Q: What does ML-DFT (r2SCAN) give for titanium dissolved at low concentration in technetium (Tc) (space group Fm3̄m)?
A: The heat of solution from its element is -1.18 eV.

Q: What does ML-DFT (r2SCAN) give for a dilute Ba solute in Ta (space group P6/mmm)?
A: The heat of solution from its element is 5.02 eV.